ML estimates for possibly hypothetical materials

1. ZrInFe2 (P4/mmm), (112) surface: ML-r²SCAN E_surf 1.4 J/m²